Machine-learning estimates, not calculations

At the ML-r2SCAN+rVV10 level, tetragonal MnPd(110) with an orthorhombic Ti₆Ge₅(110) overlayer shows an ideal work of separation (W_sep) of 3.2 J m⁻². According to ML-r2SCAN+rVV10, Co2Si-structured Ni₂Si(210) covered by Ru(0001) (remark: this method has passed no lab check, and failed one on pairs that react) has a separation work of 4.52 J m⁻². According to ML-r2SCAN+rVV10, R-3 SbI3(0001) on Cmcm La3TaO7(110) has an ideal work of separation (W_sep) of 0.42 J m⁻². At the ML-r2SCAN+rVV10 level, hexagonal NbAu₂(101̄0) with a hexagonal NbN(101̄1) overlayer shows an ideal work of separation (W_sep) of 4.46 J m⁻². According to ML-r2SCAN+rVV10, Os(0001) on LiF(001) (rock salt structure) (remark: this method failed a lab check: a work of adhesion's change between two substrates) has a separation work of 0.51 J m⁻². At the ML-r2SCAN+rVV10 level, Fd-3m Si(110) on R-3m KSmS2(10-11) shows an ideal work of separation (W_sep) of 0.85 J m⁻². According to ML-r2SCAN+rVV10, P41212 MgAs4(100) on P4/nmm BiOCl(001) has an ideal work of separation (W_sep) of 0.25 J m⁻². According to ML-r2SCAN+rVV10, tetragonal SnO(001) with a cubic Ge(100) overlayer has an ideal work of separation (W_sep) of 0.66 J m⁻².